Q: What does ML-HSE06+SOC give for Si/Al0.6875Ga0.3125As0.625Sb0.375 on In0.0625Al0.9375As(001) (remark: this method failed a lab check)?
A: The Ev(Si) - Ev(Al0.6875Ga0.3125As0.625Sb0.375) is -0.28 eV.